Machine-learning estimates, not calculations

Within ML-r2SCAN+rVV10, Os(0001) on YTaO4(−111) (M′-fergusonite structure) (remark: this method failed a lab check: a work of adhesion's change between two substrates) is found to have an ideal work of separation of 1.4 J m-2.
Within ML-r2SCAN+rVV10, Pnma PdGe(101) on R-3m Ti5Al2C3(0001) is found to have an ideal work of separation of 4.04 J m-2.
a Zr$_9$S$_2$(001) [I4$_1$/amd]/CoPt(001) [P4/mmm] junction was studied in ML-r2SCAN+rVV10, where its ideal work of separation equals 4.63 J m-2.
a Ni(110) [Fm$\bar{3}$m]/Zn$_2$SnO$_4$(100) [Imma] [spinel (110)] junction was studied in ML-r2SCAN+rVV10 (remark: this method failed a lab check: work of separation), where its ideal work of separation equals 2.03 J m-2.